Estimates for ideal, clean interfaces

Fm-3m lithium fluoride (100) covered by I4/mmm barium peroxide (001)
functional: ML-r2SCAN+rVV10
work of separation: 0.37 J/m²

nickel monoaluminide (110) on top of calcium oxide (001)
functional: ML-r2SCAN+rVV10
remark: this method failed a lab check: a work of adhesion's change between two substrates
work of separation: 0.98 J/m²

I4/mmm titanium trialuminide (001) covered by P6₃/mmc hafnium(0001)
functional: ML-r2SCAN+rVV10
work of separation: 4.12 J/m²

Fm-3m cesium hydride (100) covered by R-3m yttrium oxyfluoride (0001)
functional: ML-r2SCAN+rVV10
work of separation: 0.24 J/m²

P2₁3 PtAl(100) covered by Pm-3m TiIr₃(100)
functional: ML-r2SCAN+rVV10
work of separation: 3.92 J/m²

Pnma SRO(100) covered by Fm-3m Co₂MnSi(110)
functional: ML-r2SCAN+rVV10
work of separation: 2.54 J/m²

Fm-3m Rh(111) on Pnma PdGe(011)
functional: ML-r2SCAN+rVV10
work of separation: 3.17 J/m²

Cmc2₁ strontium pyroniobate (010) covered by Im-3m iron(110)
functional: ML-r2SCAN+rVV10
remark: this method failed a lab check: work of separation
work of separation: 1.06 J/m²

I-42d silver aluminum telluride (110) covered by Fm-3m copper(100)
functional: ML-r2SCAN+rVV10
remark: this method failed a lab check: work of separation
work of separation: 1.42 J/m²

Fd-3m silicon(110) covered by P2₁/m hafnium triselenide (101)
functional: ML-r2SCAN+rVV10
work of separation: 1.12 J/m²

Fm-3m LaMg3(100) on Fm-3m HoS(100)
functional: ML-r2SCAN+rVV10
work of separation: 1.38 J/m²

I-42d copper gallium telluride (103) covered by Fm-3m iridium(100)
functional: ML-r2SCAN+rVV10
remark: this method failed a lab check: work of separation
work of separation: 2.95 J/m²